Neural-network predictions for known or invented materials (not first-principles results).

ML-r²SCAN with hybrid band edges gives the amorphous Nd2Hf2O7/GaN interface (remark: a learned potential made the glass; this method failed a lab check; 4f levels left out) an electron barrier of 1.71 eV.
ML-r²SCAN with hybrid band edges gives amorphous Zr0.8Si0.2O1.2 on SiGe (remark: a learned potential made the glass; this method failed a lab check) an electron barrier of 1.64 eV.
ML-r²SCAN with hybrid band edges predicts that the amorphous Dy0.7Hf0.3O1.65/GaN interface (remark: a learned potential made the glass; this method failed a lab check; 4f levels left out) has an electron barrier of 1.53 eV.
ML-r²SCAN with hybrid band edges gives the amorphous Ca0.7Si0.3O0.95P0.24/GaN interface (remark: a learned potential made the glass; this method failed a lab check) an electron barrier of 1.80 eV.
ML-r²SCAN with hybrid band edges gives the amorphous Si0.6Tb0.4O1.8/GaN interface (remark: a learned potential made the glass; this method failed a lab check; 4f levels left out) an electron barrier of 3.05 eV.
ML-r²SCAN with hybrid band edges gives the amorphous Zr0.6Lu0.4O1.8/GaN interface (remark: a learned potential made the glass; this method failed a lab check) an electron barrier of 1.48 eV.
ML-r²SCAN with hybrid band edges predicts that amorphous Al0.8Ga0.2O1.5 on InP (remark: a learned potential made the glass; this method failed a lab check) has an electron barrier of 2.19 eV.
ML-r²SCAN with hybrid band edges, after melting in r²SCAN predicts that amorphous HfO2 on Ge (remark: this method failed a lab check) has an electron barrier of 2.69 eV.
ML-r²SCAN with hybrid band edges gives the amorphous Ca2Ga2O5/ML WSe2 interface (remark: a learned potential made the glass; this method failed a lab check) an electron barrier of 1.54 eV.
ML-r²SCAN with hybrid band edges gives the amorphous Nb0.6Hf0.4O2.3/SiGe interface (remark: a learned potential made the glass; this method failed a lab check) an electron barrier of 0.75 eV.
ML-r²SCAN with hybrid band edges predicts that amorphous Zr0.8La0.2O1.9 on Si (remark: a learned potential made the glass; this method failed a lab check) has an electron barrier of 1.35 eV.
ML-r²SCAN with hybrid band edges predicts that the amorphous Nb0.6Y0.4O1.5/ML MoS2 interface (remark: a learned potential made the glass; this method failed a lab check) has an electron barrier of 1.75 eV.
ML-r²SCAN with hybrid band edges gives the amorphous Al0.6Sr0.4O1.3/ML WSe2 interface (remark: a learned potential made the glass; this method failed a lab check) an electron barrier of 2.62 eV.
ML-r²SCAN with hybrid band edges predicts that the amorphous Si0.5Y0.5O1.07N0.46/GaN interface (remark: a learned potential made the glass; this method failed a lab check) has an electron barrier of 2.13 eV.
ML-r²SCAN with hybrid band edges gives the amorphous Si0.6Ca0.4O1.6/4H-SiC interface (remark: a learned potential made the glass; this method failed a lab check) an electron barrier of 1.94 eV.
ML-r²SCAN with hybrid band edges gives the amorphous Y0.6Be0.4O1.3/GaN interface (remark: a learned potential made the glass; this method failed a lab check) an electron barrier of 1.79 eV.